Estimates for ideal, clean interfaces

With ML-predicted r2SCAN+rVV10, we obtain for Pm-3m LuMg(110) on F-43m TmNiSb(110) (remark: this method failed a lab check: work of separation) a work of separation of 2.4 J/m².

With ML-predicted r2SCAN+rVV10, we obtain for a rhombohedral Zr$_3$O(0001)/cubic Si(111) stack (remark: this method failed a lab check: work of separation) a work of separation of 3.7 J/m².

Calculations on a cubic Ta(100)/monoclinic TaS$_3$(10$\bar{2}$) stack with ML-predicted r2SCAN+rVV10 yield a work of separation of 3.2 J/m².

Calculations on Immm V3B4(001) on Pm-3m YAg(111) with ML-predicted r2SCAN+rVV10 yield a work of separation of 2.9 J/m².

With ML-predicted r2SCAN+rVV10, we obtain for a cubic Ta(110)/cubic ZrMo$_2$(110) stack a work of separation of 4.5 J/m².

With ML-predicted r2SCAN+rVV10, we obtain for Cmcm HfSi2(021) on P4/mbm V3B2(100) a work of separation of 4.2 J/m².

With ML-predicted r2SCAN+rVV10, we obtain for an orthorhombic SiSe$_2$(100)/rhombohedral RbLuO$_2$(0001) stack a work of separation of 0.2 J/m².

Calculations on a cubic TaIr$_3$(110)/hexagonal WSe$_2$(0001) stack with ML-predicted r2SCAN+rVV10 (remark: this method failed a lab check: work of separation) yield a work of separation of 1.5 J/m².

With ML-predicted r2SCAN+rVV10, we obtain for a tetragonal YSi$_2$(001)/cubic Co(111) stack a work of separation of 3.4 J/m².

With ML-predicted r2SCAN+rVV10, we obtain for a cubic ScRh$_3$(111)/tetragonal BiOI(001) stack (remark: this method failed a lab check: work of separation) a work of separation of 1 J/m².

Calculations on a hexagonal Co(0001)/tetragonal Sm$_2$O$_2$Te(101) stack with ML-predicted r2SCAN+rVV10 (remark: this method failed a lab check: work of separation) yield a work of separation of 1.5 J/m².

With ML-predicted r2SCAN+rVV10, we obtain for an orthorhombic ScSi(010)/tetragonal Ag$_2$BaGeS$_4$(110) stack (remark: this method failed a lab check: work of separation) a work of separation of 1.4 J/m².

With ML-predicted r2SCAN+rVV10, we obtain for a hexagonal TaS$_2$(0001)/cubic ZrIr$_3$(111) stack a work of separation of 2.6 J/m².

With ML-predicted r2SCAN+rVV10, we obtain for a rhombohedral RbDyO$_2$(10$\bar{1}$4)/rhombohedral NaErS$_2$(0001) stack a work of separation of 0.7 J/m².

With ML-predicted r2SCAN+rVV10, we obtain for an orthorhombic YGe(001)/tetragonal Ba$_2$ZnN$_2$(101) stack (remark: this method failed a lab check: work of separation) a work of separation of 1.1 J/m².

With ML-predicted r2SCAN+rVV10, we obtain for a tetragonal TaRu(101)/trigonal NiTe$_2$(0001) stack a work of separation of 2.3 J/m².